Calculated results with some random noise added

- zinc-blende GaAs (F-43m), nearest-neighbor pair of a vacant Ga site and a S atom occupying an As site: approximate HSE06 (remark: v_Ga can rearrange into a lower defect) energy released by the reaction S_As(+1) + v_Ga(-1) → S_As–v_Ga(0) 0.71 eV
- MgO (Fm-3m), mobile interstitial Sb, q = -1, rock-salt: approximate r2SCAN migration energy (in all three dimensions) 0.63 eV
- cubic Y2O3 (Ia-3), Al occupying one Y site immediately neighbouring Zr occupying one Y site: approximate HSE06 0/-1 transition level relative to the CBM (downward) 0.72 eV
- zinc-blende BAs, Be occupying one B site and Be on the B sublattice side by side: approximate HSE06 transition level above valence band (-1/-2) 0.51 eV
- Hf0.5Zr0.5O2 in hafnia's polar orthorhombic form, with Hf and Zr in alternate (001) planes, complex of a single O vacancy and the Sc-on-Hf substitution at nearest-neighbour separation: approximate HSE06 -2/-3 charge-state transition energy above the VBM 5.42 eV
- β-Ga2O3, complex of the N_O substitutional defect and substitutional In on the Ga site at nearest-neighbour separation: approximate HSE06 association energy for In_Ga(0) + N_O(0) → In_Ga–N_O(0) -0.35 eV
- litharge-type SnO, Ga_Sn-V_O pair: approximate HSE06 binding energy (Fermi level at the valence band's top) 0.68 eV
- ZnS (F-43m), 0 state of Se_S with a neighbouring V_S, zinc-blende: approximate r2SCAN (remark: The r2SCAN search in 64 sites also met a path whose top is at only about 2.9 eV; The lowest form's or the saddle's largest moves, in the smaller cell and then in HSE06, add up to over 0.8 Å, so HSE06's value is less sure) rate-limiting migration barrier (in all three dimensions) 3.14 eV
- Si3N4 (P63/m), interstitial Mg diffusion, β-phase, charge +2: approximate HSE06 long-range migration barrier (along [0 0 1]) 0.13 eV
- wurtzite AlN (P63mc), O on N's site next to Zn on Al's site: approximate HSE06 binding energy when E_F lies at the conduction band's bottom 0.67 eV
- baddeleyite-type HfO2, single Li interstitial paired with Sr substituting for Hf at nearest-neighbour distance: approximate HSE06 (remark: the host may rearrange around Sr_Hf–Li_i(+2); a lower state of Sr_Hf–Li_i(+2) may be missing; the host may rearrange around Sr_Hf(+1)) binding energy (positive if they attract) (Sr_Hf(+1) + Li_i(+1) → Sr_Hf–Li_i(+2)) 0.05 eV
- rutile SnO2, substitutional Sb on the Sn site immediately neighbouring substitutional Nb on the Sn site: approximate HSE06 binding energy (positive if they attract) (Fermi level at the conduction band's bottom) -0.48 eV
- α-Al2O3 (R-3c), Ge on Al's site next to interstitial O: approximate HSE06 neutral binding energy 1.08 eV
- Si2N2O (Cmc21), vacant O site adjacent to one N atom in place of a host O atom: approximate HSE06 (remark: at or just beyond a band edge in HSE06) charge transition level (-2/-3) below the conduction band minimum -0.17 eV
- CdTe (F-43m), interstitial arsenic diffusion, zinc-blende, charge +1: approximate HSE06 energy barrier for diffusion (excluding formation) (in all three dimensions) 0.04 eV
- WC-type TaN, Ga_Ta–V_Ta pair: approximate r2SCAN migration energy (within the (0 0 1) plane) 3.61 eV